{"formula": "bilayer Ba(OH)2", "xc": "ML-r²SCAN+rVV10", "remark": "this method failed a lab check", "separation energy per unit area [J m-2]": 0.468}
{"formula": "tetragonal Pt₄TaTi₅", "sg": "P4/mmm, No. 123", "xc": "ML-r2SCAN meta-GGA", "intraband plasma frequency [eV]": 4.23}